Estimates for ideal, clean interfaces

surrogate r²SCAN+rVV10 run on I4/mmm TiAl3(001) on Fd-3m LaRh2(100) finished: ideal work of separation = 4.2 J m⁻²
surrogate r²SCAN+rVV10 run on P6/mmm VB2(10-12) on P-3m1 La2O2S(0001) (remark: this method failed a lab check: work of separation) finished: ideal work of separation = 1.7 J m⁻²
surrogate r²SCAN+rVV10 run on R-3m B6O(0001) on Fm-3m Li2Te(111) finished: ideal work of separation = 0.7 J m⁻²
surrogate r²SCAN+rVV10 run on rhombohedral Mo3Te4(10-11) with a cubic PdGa(110) overlayer finished: ideal work of separation = 1.5 J m⁻²
surrogate r²SCAN+rVV10 run on Pm-3m Ti3AlN(111) on Pm-3m TiRu(111) finished: ideal work of separation = 4.8 J m⁻²
surrogate r²SCAN+rVV10 run on cubic Si(100) with a tetragonal Sr2TiO4(110) overlayer finished: ideal work of separation = 1.2 J m⁻²
surrogate r²SCAN+rVV10 run on tetragonal BaTe3(100) with a cubic Rh2P(110) overlayer (remark: this method failed a lab check: work of separation) finished: ideal work of separation = 1.7 J m⁻²
surrogate r²SCAN+rVV10 run on P4/mmm PdHg(110) on P6/mmm NbAu2(10-10) finished: ideal work of separation = 3.5 J m⁻²
surrogate r²SCAN+rVV10 run on cubic ZrN(100) with a hexagonal TiSe(10-10) overlayer finished: ideal work of separation = 0.9 J m⁻²
surrogate r²SCAN+rVV10 run on Pm-3n Mo3Si(110) on Fd-3m Si(110) (remark: this method failed a lab check: work of separation) finished: ideal work of separation = 4 J m⁻²
surrogate r²SCAN+rVV10 run on cubic Ag(110) with a cubic ThRh3(111) overlayer finished: ideal work of separation = 2.5 J m⁻²
surrogate r²SCAN+rVV10 run on cubic SrTiO3(110) with an orthorhombic LaGaO3(001) overlayer finished: ideal work of separation = 3 J m⁻²
surrogate r²SCAN+rVV10 run on tetragonal MnPd(110) with a cubic SmRh(110) overlayer finished: ideal work of separation = 2.9 J m⁻²
surrogate r²SCAN+rVV10 run on tetragonal Pd4S(110) with a tetragonal NbPd3(101) overlayer finished: ideal work of separation = 4.9 J m⁻²
surrogate r²SCAN+rVV10 run on P63/mmc Ti2GaN(0001) on Fm-3m CeO2(111) (remark: this method failed a lab check: work of separation) finished: ideal work of separation = 3.8 J m⁻²
surrogate r²SCAN+rVV10 run on cubic TiC(100) with a rhombohedral LiPb(11-20) overlayer finished: ideal work of separation = 1.3 J m⁻²